Predictions of a model fitted to DFT:

[ML-r2SCAN meta-GGA] monoclinic CaHfSi2O7 in C2: total infrared intensity = 10400 km/mol
[ML-r2SCAN meta-GGA] rhombohedral CaFe2HfO6 in R3: total infrared intensity = 10406 km/mol
[ML-r²SCAN and HSE06] apatite-type NaSr3Gd(PO4)3F: total infrared intensity = 11870 km/mol
[ML-r²SCAN+U and HSE06] orthorhombic NaFeO3 in Pnma: total infrared intensity = 5656 km/mol